Task: estimate the ML-r2SCAN+rVV10 result for the (0001) facet of titanium(II) sulfide [P-6m2].
Answer: surface energy 2.1 J/m²

Q: What does ML-r2SCAN give for the (310) facet of cobalt mononitride [Immm]?
A: The surface energy is 1.2 J/m².